A fitted model's guesses for known or invented materials (not simulated directly).

Task: estimate the ML-HSE06, on the structure from r²SCAN+U result for Na4 Ni3 O16 Sb2 Sn3 [Cm].
Answer: high-frequency dielectric constant (HSE06) 3.3

Task: estimate the ML-r²SCAN result for N-phase NaNbO3.
Answer: r2SCAN electronic dielectric constant 4.8

Q: What does ML-HSE06 give for NaTaO3 [C2/m]?
A: The high-frequency dielectric constant is 3.3.

Q: What does ML-HSE06 give for Cs1 Ga1 O4 Si1 [P6_3]?
A: The high-frequency dielectric constant is 2.6.